Within ML-r2SCAN with HSE06's shift, a-Ta43Ge13Se44 (at.%) (remark: a learned potential made the glass; this method failed a lab check) is found to have an estimated Tauc optical gap of 2.14 eV.
Within ML-r2SCAN with HSE06's shift, a-Si5Te45Se50 (at.%) (remark: a learned potential made the glass; this method failed a lab check) is found to have an estimated Tauc optical gap of 0.80 eV.
a-Ti0.68Lu0.32ON0.56 was studied in ML-r2SCAN with HSE06's shift (remark: a learned potential made the glass; this method failed a lab check), where its estimated Tauc optical gap equals 3.22 eV.
Within ML-r2SCAN with HSE06's shift, a-Mg0.67Lu0.33O0.59N0.38 (remark: a learned potential made the glass; this method failed a lab check) is found to have an estimated Tauc optical gap of 3.03 eV.
a-Al2O3–SiO2–TiO2 (56.2 mol% Al2O3, 26.6 mol% SiO2, 17.2 mol% TiO2) was studied in ML-r2SCAN with HSE06's shift (remark: a learned potential made the glass; this method failed a lab check), where its estimated Tauc optical gap equals 4.37 eV.
amorphous Sb29Si12Te59 was studied in ML-r2SCAN with HSE06's shift (remark: a learned potential made the glass; this method failed a lab check), where its estimated Tauc optical gap equals 0.87 eV.
amorphous Hf74Mg19Al7 oxynitride with 25% N was studied in ML-r2SCAN with HSE06's shift (remark: a learned potential made the glass; this method failed a lab check), where its estimated Tauc optical gap equals 3.91 eV.
a-SiO2–MgO (92 mol% SiO2, 8 mol% MgO) was studied in ML-r2SCAN with HSE06's shift (remark: a learned potential made the glass; this method failed a lab check), where its estimated Tauc optical gap equals 7.32 eV.